Values estimated by a neural network for known or invented materials.

a-Se–S (71 at.% Se and 29 at.% S) was studied in ML-r2SCAN+D3 (remark: a learned potential made the glass), where its ΔEf equals 0.08 eV per atom.
Within ML-r2SCAN+D3, a-Ge–Si–S (9 at.% Ge, 19 at.% Si and 72 at.% S) (remark: a learned potential made the glass) is found to have a ΔEf of -0.43 eV per atom.
amorphous Ti86Si14 oxide was studied in ML-r²SCAN (remark: a learned potential made the glass), where its ΔEf equals -2.79 eV per atom.
amorphous Si14Te6Se62S18 was studied in ML-r2SCAN+D3 (remark: a learned potential made the glass), where its ΔEf equals -0.15 eV per atom.
Within ML-r²SCAN, a-SiAlLaOx (Si:Al:La = 76:20:4) (remark: a learned potential made the glass) is found to have a ΔEf of -2.98 eV per atom.
Within ML-r²SCAN, a-Al-Ta-Sr-O-N (cation ratio Al:Ta:Sr = 47:46:7, N/(N+O) = 0.06) (remark: a learned potential made the glass) is found to have a ΔEf of -2.93 eV per atom.
Within ML-r2SCAN+D3, a-As–Se (72 at.% As and 28 at.% Se) (remark: a learned potential made the glass) is found to have a ΔEf of 0.06 eV per atom.
Within ML-r²SCAN, a-SiAlOx (Si:Al = 94:6) (remark: a learned potential made the glass) is found to have a ΔEf of -2.92 eV per atom.
amorphous La29Al29Y26Si16 oxide was studied in ML-r²SCAN (remark: a learned potential made the glass), where its ΔEf equals -3.46 eV per atom.
Within ML-r²SCAN, a-Si-Ta-O-N (cation ratio Si:Ta = 85:15, N/(N+O) = 0.37) (remark: a learned potential made the glass) is found to have a ΔEf of -2.11 eV per atom.
Within ML-r2SCAN+D3, amorphous Sb38S62 (remark: a learned potential made the glass) is found to have a ΔEf of -0.21 eV per atom.
a-Mg₀.₄₃Ta₀.₃₃La₀.₁₇Si₀.₀₇Ox was studied in ML-r²SCAN (remark: a learned potential made the glass), where its ΔEf equals -3.09 eV per atom.
Within ML-r²SCAN, a-MgHfOx (Mg:Hf = 89:11) (remark: a learned potential made the glass) is found to have a ΔEf of -2.82 eV per atom.
Within ML-r²SCAN, amorphous Si44Y37La19 oxide (remark: a learned potential made the glass) is found to have a ΔEf of -3.44 eV per atom.
Within ML-r²SCAN, a-W₀.₄₇Si₀.₃₆La₀.₁₇Ox (remark: a learned potential made the glass) is found to have a ΔEf of -2.69 eV per atom.
Within ML-r2SCAN+D3, a-Sb–S (28 at.% Sb and 72 at.% S) (remark: a learned potential made the glass) is found to have a ΔEf of -0.09 eV per atom.